At the ML-DFT-r2SCAN level, Zr₃IrPd₂ (P4/mmm) shows a Debye-averaged speed of sound of 1.8 km s⁻¹.